Estimated by a model fitted to DFT

We ran estimated HSE06 on the Se(N)-C(N) associate in wurtzite gallium mononitride and found that its binding energy of the complex (positive means attraction) for (C(N)–Se(N))^1+ from C(N)^0 + Se(N)^1+ is 0.27 eV. When the Cu(i)-F(O) associate in monoclinic hafnium dioxide is calculated with ML-estimated HSE06, the binding energy of the complex (positive means attraction) for (F(O)–Cu(i))^2- from F(O)^1- + Cu(i)^1- is 1.06 eV. We ran surrogate HSE06 on the v(In)-Te(O) associate in bixbyite indium sesquioxide and found that its binding energy of the complex (positive means attraction) for (Te(O)–v(In))^1- from Te(O)^0 + v(In)^1- is 3.8 eV. We ran estimated HSE06 on Cl on C's site next to Ti on Si's site in 4H-SiC [P63mc] and found that its binding energy of the complex (positive means attraction) for neutral defects is 1.44 eV. When F on O's site next to Te on O's site in monoclinic ZrO2 [P21/c] is calculated with surrogate HSE06, the binding energy of the complex (positive means attraction) for (F(O)–Te(O))^1+ from F(O)^1+ + Te(O)^0 is 0.4 eV. When the v(O)-Sn(Al) associate in sapphire (aluminium oxide) is calculated with ML-HSE06, the binding energy of the complex (positive means attraction) for (Sn(Al)–v(O))^3- from Sn(Al)^1- + v(O)^2- is 2.55 eV. When the O(i)-Mo(Ga) associate in monoclinic gallia is calculated with ML-predicted HSE06, the binding energy of the complex (positive means attraction) for (Mo(Ga)–O(i))^1+ from Mo(Ga)^1+ + O(i)^0 is 0.98 eV. When the K(Hf)-C(O) associate in HfZrO4 (hafnium zirconate) [Pc, monoclinic] (an ordered alloy) is calculated with ML-predicted HSE06, the binding energy of the complex (positive means attraction) for (C(O)–K(Hf))^1+ from C(O)^4+ + K(Hf)^3- is 3.31 eV.